Machine-learning estimates, not calculations

rhombohedral Sb₂Te₂Se (0001) on trigonal CaIr₂P₂ (101̄0) / ML-r²SCAN+rVV10 / interfacial work of separation 0.88 J/m2
orthorhombic Ag₃Sn (021) on orthorhombic Ag₂SiO₃ (011) / ML-r²SCAN+rVV10 (remark: this method failed a lab check: work of separation) / interfacial work of separation 1.56 J/m2
cubic PtAl (100) on cubic SmRh (100) / ML-r²SCAN+rVV10 / interfacial work of separation 3.76 J/m2
tetragonal CuInSe₂ (103) on cubic BaSnO₃ (110) / ML-r²SCAN+rVV10 / interfacial work of separation 0.97 J/m2
cubic CoCr₂O₄ (100) on tetragonal ZrO₂ (001) / ML-r²SCAN+rVV10 / interfacial work of separation 2.48 J/m2
cubic Rh (111) on cubic NaCl (100) / ML-r²SCAN+rVV10 (remark: this method failed a lab check: work of separation) / interfacial work of separation 0.55 J/m2
cubic Pd (100) on orthorhombic AgCuS (110) / ML-r²SCAN+rVV10 (remark: this method failed a lab check: work of separation) / interfacial work of separation 2.51 J/m2
Pnma NiGe(101) on Pm-3m CoGa(110) / ML-r²SCAN+rVV10 / interfacial work of separation 2.84 J/m2
cubic ZrN (100) on cubic InTe (110) / ML-r²SCAN+rVV10 / interfacial work of separation 1.34 J/m2
Fm-3m Rh(110) on P41212 Ti5Si4(101) / ML-r²SCAN+rVV10 / interfacial work of separation 5.55 J/m2
Pa-3 RuS2(100) on Pm-3m SrTiO3(110) / ML-r²SCAN+rVV10 / interfacial work of separation 1.07 J/m2
Co (0001) deposited on corundum-type Ga₂O₃ (112̄0) / ML-r²SCAN+rVV10 (remark: this method failed a lab check: a work of adhesion's change between two substrates) / interfacial work of separation 1.63 J/m2